amorphous K54Y25Ag21 oxide / ML-r2SCAN (remark: a learned potential made the glass) / total dielectric constant (electronic + ionic): 12.9
a-SiN:H (68 at.% Si, 9 at.% N and 23 at.% H, density 2.168 g/cm³) / ML-r2SCAN (remark: a learned potential made the glass) / total dielectric constant (electronic + ionic): 13.0
amorphous Cu97Ti3 oxide / ML-r2SCAN (remark: a learned potential made the glass) / total dielectric constant (electronic + ionic): 14.1
a-Hf27Ca9.5O63.5 / ML-r2SCAN (remark: a learned potential made the glass) / total dielectric constant (electronic + ionic): 17.3
amorphous Si53Ta47 oxynitride with 14% N / ML-r2SCAN (remark: a learned potential made the glass) / total dielectric constant (electronic + ionic): 9.6
amorphous gallium-aluminum-selenium (20 at.% Ga, 14 at.% Al and 66 at.% Se) / ML-r2SCAN (remark: a learned potential made the glass) / total dielectric constant (electronic + ionic): 10.3
a-Ta20.4Ti7.1Nb2.1O70.4 / ML-r2SCAN (remark: a learned potential made the glass) / total dielectric constant (electronic + ionic): 21.5
a-Al24.5Hf9.7Si4.7O51.9N9.2 / ML-r2SCAN (remark: a learned potential made the glass) / total dielectric constant (electronic + ionic): 11.1
a-Mg21.4Bi19.7Hf2.6O56.2 / ML-r2SCAN (remark: a learned potential made the glass) / total dielectric constant (electronic + ionic): 18.9
a-In24.8B15.2O60 / ML-r2SCAN (remark: a learned potential made the glass) / total dielectric constant (electronic + ionic): 12.0
a-Hf18Si14.2Mg1.7O66.1 / ML-r2SCAN (remark: a learned potential made the glass) / total dielectric constant (electronic + ionic): 10.6
a-Zn21Sn10.9Si8.5O59.7 / ML-r2SCAN (remark: a learned potential made the glass) / total dielectric constant (electronic + ionic): 11.5
amorphous germanium-antimony-selenium (11 at.% Ge, 23 at.% Sb and 66 at.% Se) / ML-r2SCAN (remark: a learned potential made the glass) / total dielectric constant (electronic + ionic): 16.6
a-Ta19.3Zr5.7Si5.1O69.9 / ML-r2SCAN (remark: a learned potential made the glass) / total dielectric constant (electronic + ionic): 15.4
a-Sn12.6Mg11.9W9.6O65.9 / ML-r2SCAN (remark: a learned potential made the glass) / total dielectric constant (electronic + ionic): 12.7
amorphous Ba53Ni38H9 at 2.130 g/cm³ / ML-r2SCAN (remark: a learned potential made the glass) / total dielectric constant (electronic + ionic): 15.0